Estimates, from a fitted model

Columns: ML-estimated volume modulus [GPa]; ML-estimated volume per atom [Å³]
Tb2BaBi2O7, 83, 16.18
sodium erbium hafnium nitride (NaErHfN₄), 115, 13.28
Na₆Dy₅I₉Cl₁₂, 16.9, 32.8
Fe₂P₃Au₂, 145, 14.58
FeBi, 58, 20.6
V-Zr-Rh compound V₀.₇₅Zr₀.₂₅Rh₁.₉₇, 231, 14.18
scandium zirconium fluoride (Sc₀.₃₃Zr₀.₆₇F₃.₅), 71, 13.87
MgZn2O4, 147, 10.93